Estimates for ideal, clean interfaces

We ran ML-r2SCAN+rVV10 on Fm-3m NiSi2(111) on P63/mmc Mo2GaC(0001) and found that its work of separation W_sep is 4.2 J m⁻².
When cubic Mo(100) grown on cubic Cu15Si4(100) is calculated with ML-r2SCAN+rVV10, the work of separation W_sep is 4.1 J m⁻².
We ran ML-r2SCAN+rVV10 on orthorhombic Ba2ZnAs2(010) grown on cubic RuSi(100) and found that its work of separation W_sep is 1.9 J m⁻².
We ran ML-r2SCAN+rVV10 on P63mc CuI(10-10) on P-3m1 MgO2H2(0001) and found that its work of separation W_sep is 0.2 J m⁻².